In0.4375Ga0.5625As/In0.3125Al0.6875P on In0.5Ga0.5As(001) by ML-HSE06 + SOC (remark: this method failed a lab check) -> ΔE<sub>c</sub> (second layer relative to the first layer) 0.48 eV
Zn<sub>x</sub>Cd<sub>1−x</sub>Se (x = 0.6875)–Zn<sub>0.5625</sub>Mg<sub>0.4375</sub>S<sub>0.3125</sub>Se<sub>0.5</sub>Te<sub>0.1875</sub> heterointerface, (001) orientation, at the in-plane lattice constant of Zn<sub>0.8125</sub>Cd<sub>0.1875</sub>Se<sub>0.5625</sub>Te<sub>0.4375</sub> by ML-HSE06 + SOC (remark: this method failed a lab check) -> ΔE<sub>c</sub> (second layer relative to the first layer) 0.51 eV
GaAs<sub>1−x</sub>Sb<sub>x</sub> (x = 0.625)–In<sub>0.125</sub>Ga<sub>0.875</sub>As<sub>0.4375</sub>Sb<sub>0.5625</sub> heterointerface, (001) orientation, at the in-plane lattice constant of InP by ML-HSE06 + SOC (remark: this method failed a lab check) -> ΔE<sub>c</sub> (second layer relative to the first layer) -0.09 eV
ZnSe<sub>1−x</sub>Te<sub>x</sub> (x = 0.375)–CdS heterointerface, (001) orientation, at the in-plane lattice constant of InP by ML-HSE06 + SOC (remark: this method failed a lab check) -> ΔE<sub>c</sub> (second layer relative to the first layer) -0.81 eV
In<sub>0.625</sub>Ga<sub>0.375</sub>As<sub>0.5625</sub>P<sub>0.4375</sub>–Zn<sub>0.5</sub>Mg<sub>0.5</sub>Se<sub>0.4375</sub>Te<sub>0.5625</sub> heterointerface, (110) orientation, at the in-plane lattice constant of CdSe<sub>0.6875</sub>Te<sub>0.3125</sub> by ML-HSE06 + SOC (remark: this method failed a lab check) -> ΔE<sub>c</sub> (second layer relative to the first layer) 1.20 eV
In<sub>x</sub>Ga<sub>1−x</sub>As (x = 0.8125)–In<sub>x</sub>Al<sub>1−x</sub>P (x = 0.8125) heterointerface, (001) orientation, at the in-plane lattice constant of InAs by ML-HSE06 + SOC (remark: this method failed a lab check) -> ΔE<sub>c</sub> (second layer relative to the first layer) 0.68 eV
Al<sub>x</sub>Ga<sub>1−x</sub>N (x = 0.1875)–Mg<sub>0.25</sub>Cd<sub>0.25</sub>Zn<sub>0.5</sub>O heterointerface, (0001) orientation, at the in-plane lattice constant of In<sub>0.125</sub>Ga<sub>0.875</sub>N by ML-HSE06 + SOC (remark: this method failed a lab check) -> ΔE<sub>c</sub> (second layer relative to the first layer) -0.77 eV
In0.625Ga0.375As/Al0.0625Ga0.9375As0.1875P0.8125 on InP(001) by ML-HSE06 + SOC (remark: this method failed a lab check) -> ΔE<sub>c</sub> (second layer relative to the first layer) 0.48 eV
Al<sub>x</sub>Ga<sub>1−x</sub>As (x = 0.9375)–Al<sub>x</sub>Ga<sub>1−x</sub>As (x = 0.875) heterointerface, (001) orientation, at the in-plane lattice constant of InP by ML-HSE06 + SOC (remark: this method failed a lab check) -> ΔE<sub>c</sub> (second layer relative to the first layer) 0.02 eV
In<sub>0.0625</sub>Al<sub>0.125</sub>Ga<sub>0.8125</sub>As–Si<sub>1−x</sub>Ge<sub>x</sub> (x = 0.78125) heterointerface, (110) orientation, at the in-plane lattice constant of Te by ML-HSE06 + SOC (remark: this method failed a lab check) -> ΔE<sub>c</sub> (second layer relative to the first layer) -0.08 eV
InP–Si<sub>1−x</sub>Ge<sub>x</sub> (x = 0.15625) heterointerface, (001) orientation, at the in-plane lattice constant of GaAs by ML-HSE06 + SOC (remark: this method failed a lab check) -> ΔE<sub>c</sub> (second layer relative to the first layer) -0.32 eV
Al0.1875Ga0.8125As0.6875P0.3125/ZnS0.25Se0.75 on GaAs(110) by ML-HSE06 + SOC (remark: this method failed a lab check) -> ΔE<sub>c</sub> (second layer relative to the first layer) -0.24 eV
In<sub>0.4375</sub>Al<sub>0.375</sub>Ga<sub>0.1875</sub>As–ZnTe heterointerface, (001) orientation, at the in-plane lattice constant of ZnTe by ML-HSE06 + SOC (remark: this method failed a lab check) -> ΔE<sub>c</sub> (second layer relative to the first layer) 1.08 eV
Al<sub>x</sub>Ga<sub>1−x</sub>N (x = 0.375)–GaP heterointerface, (10−10) orientation, at the in-plane lattice constant of GaN by ML-HSE06 + SOC (remark: this method failed a lab check) -> ΔE<sub>c</sub> (second layer relative to the first layer) -0.34 eV
GaSb–In<sub>x</sub>Al<sub>1−x</sub>As (x = 0.6875) heterointerface, (001) orientation, at the in-plane lattice constant of GaAs by ML-HSE06 + SOC (remark: this method failed a lab check) -> ΔE<sub>c</sub> (second layer relative to the first layer) -0.31 eV
Si<sub>1−x</sub>Ge<sub>x</sub> (x = 0.03125)–Si<sub>1−x</sub>Ge<sub>x</sub> (x = 0.6875) heterointerface, (001) orientation, at the in-plane lattice constant of GaAs by ML-HSE06 + SOC (remark: this method failed a lab check) -> ΔE<sub>c</sub> (second layer relative to the first layer) 0.59 eV